# Values estimated by a neural network for possibly hypothetical materials (not simulated directly)

amorphous B0.9Ba0.1O1.45 on monolayer MoSe2 / ML-r²SCAN with hybrid band edges (remark: a learned potential made the glass; this method failed a lab check) / electron barrier 2.9 eV
a-Mg0.6Lu0.4O1.2/In2AsP insulator-semiconductor interface / ML-r²SCAN with hybrid band edges (remark: a learned potential made the glass; this method failed a lab check) / electron barrier 2.6 eV